crystal & symmetry & case & theory & remark & result \\
\hline
Na2AlBO4 & P21/c & - & ML-r2SCAN & - & orientation-averaged linear expansion coefficient α(300 K) 12.3 ppm/K \\
HoAs (100) (Fm-3m)/Cu (111) (Fm-3m) junction, fit 2 & - & - & ML-r2SCAN+rVV10 & this method failed a lab check & work of interfacial separation 1.89 J/m² \\
LaMo2O6 & #28 & - & ML-r2SCAN & - & ωp 1.89 eV \\
amorphous Si56N34H10 at 2.596 g/cm³ & - & - & ML-r2SCAN+rVV10 & a learned potential made the glass & tensile modulus 160 GPa \\
Ca0.5Sr0.5TiO3/SrTi0.5Hf0.5O3 heterojunction on NdScO3(001) & - & - & an ML model of a dielectric-dependent hybrid + spin-orbit coupling & this method failed a lab check & conduction band step from Sr0.5Ca0.5TiO3 to SrHf0.5Ti0.5O3 0.71 eV \\
LaVO4 (lanthanum vanadate) & #125 & - & ML-r2SCAN & without LO-TO splitting & maximum zone-center phonon frequency (no LO-TO splitting) 870 cm⁻¹ \\
AlCNb3(010) & #63 & - & ML-r2SCAN & - & surface energy per unit area 2.56 J/m² \\
BiCs4O6Sn2Tl & #160 & - & ML-HSE06 & - & formation energy from the elements -1.29 eV per atom \\
Pt5RhTe9 & #12 & - & ML-r2SCAN+rVV10 & - & estimated E_gap 0.00 eV \\
H6Na2Pt & #225 & - & ML-HSE06 & - & high-frequency dielectric constant ε∞ 3.10 \\
GaTe & C2/m & interstitial Zn & an ML model of the study of a defect (r2SCAN+rVV10, against HSE06's band edges) & further charges may be stable & defect formation energy E_f (EF at midgap, most favorable chemical potentials) 1.94 eV \\
As2F12Ni & #2 & - & ML-r2SCAN+U & - & effective mass of holes 27.8 m_0 \\
BaHgTe2 & #122 & Hg self-interstitial, at the chemical potential limit most favorable to the defect & ML-r2SCAN+rVV10 with HSE06 band edges & further charges may be stable & E_form (EF at midgap) 0.92 eV \\
Ru3In5 & P4/mmm & - & ML-PBEsol & - & shear modulus G 61 GPa \\
AgMgGaSe3 & Amm2 & - & ML-r2SCAN and r2SCAN+rVV10 & - & high-frequency dielectric constant ε∞ 6.25 \\
Rb2NiCl2F2 & C2/m & - & ML-r2SCAN+U & - & electron band mass 12.2 m_0 \\